These calculated values have been blurred a little, so none is exact.

The approximate hybrid DFT (HSE06) number for the E_CBM - E(−/+) of B on C's site next to interstitial O in 4H-SiC (P63mc) is about 1.30 eV.
At the approximate hybrid DFT (HSE06) level, the E_CBM - E(−/0) for Cl on O's site next to a vacancy of O in α-Al2O3 (R-3c) (remark: the host may rearrange around Cl_O–v_O(-1)) is 1.55 eV.
Method: approximate hybrid DFT (HSE06); property: E_CBM - E(3−/−); structure: Na on Zn's site next to a vacancy of Zn in zinc-blende ZnS (F-43m) (remark: Na_Zn–v_Zn can rearrange into a lower defect); value: about 1.33 eV.
Using approximate hybrid DFT (HSE06), we find that the E_CBM - E(+/3+) for the tungsten-oxygen pair (W_{In}–O_{i}) in bixbyite In2O3 (Ia-3) is 0.87 eV.
The approximate hybrid DFT (HSE06) data give the E_CBM - E(−/0) for aluminum incorporated on the silicon sublattice (AlSi) in beta-Si3N4 (P6_3/m) as about 4.52 eV.
Estimated E_CBM - E(−/+) for the vacancy-hydrogen pair (Vac_{Se}–H_{i}) in ZnSe (approximate hybrid DFT (HSE06)): about 0.5 eV.
Approximate hybrid DFT (HSE06) | the boron-fluorine pair (B_{Si}–F_{i}) in low quartz (SiO2) (remark: B_Si–F_i(-2) is lower with its parts further apart; B_Si–F_i can rearrange into a lower defect) | E_CBM - E(2−/−) | about 3.8 eV
Our approximate hybrid DFT (HSE06) estimate of the E_CBM - E(0/+) for the niobium-vacancy pair (NbSn–VSn) in rutile SnO2 (remark: Nb_Sn–v_Sn(+1) can rearrange into a lower defect; the host may rearrange around Nb_Sn–v_Sn(+1); the host may rearrange around Nb_Sn–v_Sn(0); Nb_Sn–v_Sn can rearrange into a lower defect) is about 1.2 eV.
Within the approximate hybrid DFT (HSE06) approximation, the E_CBM - E(2−/0) for the calcium-germanium pair (CaY–GeY) in cubic Y2O3 (Ia-3) takes the value 1.9 eV.
Approximate hybrid DFT (HSE06) | the indium-lithium pair (InGa–LiGa) in monoclinic Ga2O3 (remark: the host may rearrange around In_Ga–Li_Ga(+1)) | E_CBM - E(0/+) | 2.91 eV
The table lists the approximate hybrid DFT (HSE06) E_CBM - E(4−/2−) for the magnesium-silicon pair (MgHf–SiHf) in ordered Hf0.5Zr0.5O2 (Pc, ordered alloy phase) (remark: some electrons of Mg_Hf–Si_Hf(-4) may be the host's own; Mg_Hf–Si_Hf(-4) may not be converged) as -0.24 eV.
Applied to F on O's site next to Si on Hf's site in HfSiO4 (I41/amd), approximate hybrid DFT (HSE06) gives the E_CBM - E(0/+) as 2.6 eV.
Estimated E_CBM - E(2−/−) for the sulfur-sulfur pair (SN–SN) in AlN (remark: at or just beyond a band edge in HSE06) (approximate hybrid DFT (HSE06)): about 0.15 eV.
The approximate hybrid DFT (HSE06) E_CBM - E(7−/5−) for the carbon-oxygen pair (C_{Al}–O_{i}) in sapphire (Al2O3) (remark: some electrons of C_Al–O_i(-5) may be the host's own; C_Al–O_i(-5) may not be converged; C_Al–O_i(-7) is lower with its parts further apart; the host may rearrange around C_Al–O_i(-7); some electrons of C_Al–O_i(-7) may be the host's own; C_Al–O_i(-7) may not be converged) is 0.7 eV.
The E_CBM - E(3−/2−) for a silicon vacancy defect (VSi) in β-Si3N4 (P6_3/m) (remark: v_Si can rearrange into a lower defect), according to approximate hybrid DFT (HSE06), is 2.33 eV.
The E_CBM - E(3+/4+) obtained with approximate hybrid DFT (HSE06) for carbon incorporated on the oxygen sublattice (CO) in m-HfO2 is 2.70 eV.
Using approximate hybrid DFT (HSE06), we find that the E_CBM - E(0/+) for a substitutional magnesium impurity (MgC) in cubic diamond (C) is 4.00 eV.
In the case of the sulfur-sulfur pair (SO–SO) in low quartz (SiO2) (remark: at or just beyond a band edge in HSE06), the E_CBM - E(−/0) from approximate hybrid DFT (HSE06) is about -0.51 eV.
